crystal  symmetry  method  predicted onset–gap separation (E_onset − E_gap) [eV]
Fr9Cs3H2Cl10  Cc  ML-r2SCAN+rVV10 shifted to the HSE06 gap  0.448
K5TlI6  C2/m  ML-r2SCAN shifted to the HSE06 gap with spin–orbit coupling  0.016
Li2K2GeTe4  Fmm2  ML-r2SCAN+rVV10 shifted to the HSE06 gap  0.871
Cd4Te3I2  I-4m2  ML-r2SCAN shifted to the HSE06 gap  0.077
RuBr2ClF  Cmmm  ML-r2SCAN+rVV10 shifted to the HSE06 gap  0.230
C2H12Cl4N6Hg  P-1  ML-r2SCAN+rVV10 shifted to the HSE06 gap  0.328
CuAlSc4Se8  F-43m  ML-r2SCAN shifted to the HSE06 gap  0.365
KLa(SeO4)Cl2  P2_12_12_1  ML-r2SCAN shifted to the HSE06 gap with spin–orbit coupling  0.074
Cd6S5Se  C2/m  ML-r2SCAN+rVV10 shifted to the HSE06 gap  0.895
Ca2P2S6  R-3  ML-r2SCAN+rVV10 shifted to the HSE06 gap  0.182
Mg3UN4  I4/mmm  ML-r2SCAN shifted to the HSE06 gap with spin–orbit coupling  0.483
BaB2O6  Cmce  ML-r2SCAN shifted to the HSE06 gap  0.295